crystal; method; remark; formation energy [eV/atom]
Al2O3–La2O3 glass (73 mol% Al2O3, 27 mol% La2O3); ML-r2SCAN+rVV10; a learned potential made the glass; -3.40
amorphous Co68P14Si18; ML-r²SCAN; a learned potential made the glass; -0.19
amorphous Si42Ga40P18 oxide; ML-r2SCAN+rVV10; a learned potential made the glass; -2.47
MgO–Al2O3–TiO2 glass (85.1 mol% MgO, 10.5 mol% Al2O3, 4.4 mol% TiO2); ML-r2SCAN+rVV10; a learned potential made the glass; -2.97
amorphous Sb40Ge28Te23Se9; ML-r2SCAN+rVV10; a learned potential made the glass; 0.07
Ga2O3–Ta2O5–Y2O3 glass (40 mol% Ga2O3, 32 mol% Ta2O5, 28 mol% Y2O3); ML-r2SCAN+rVV10; a learned potential made the glass; -2.91
SnO2-In2O3-ZnO glass (molar ratio 70:11.1:18.9); ML-r2SCAN+rVV10; a learned potential made the glass; -1.73
SiO2–Ta2O5 glass (85.1 mol% SiO2, 14.9 mol% Ta2O5); ML-r2SCAN+rVV10; a learned potential made the glass; -2.97
In16Si51Te33 glass (at.%); ML-r2SCAN+rVV10; a learned potential made the glass; 0.03
Ga2O3–In2O3–WO3–MgO glass (38.8 mol% Ga2O3, 26.4 mol% In2O3, 18.2 mol% WO3, 16.5 mol% MgO); ML-r2SCAN+rVV10; a learned potential made the glass; -2.05
ZnO–Al2O3–In2O3 glass (87 mol% ZnO, 7.3 mol% Al2O3, 5.6 mol% In2O3); ML-r2SCAN+rVV10; a learned potential made the glass; -1.82
PbO–Ta2O5–Ga2O3–La2O3 glass (71.8 mol% PbO, 17.3 mol% Ta2O5, 5.8 mol% Ga2O3, 5.1 mol% La2O3); ML-r2SCAN+rVV10; a learned potential made the glass; -2.24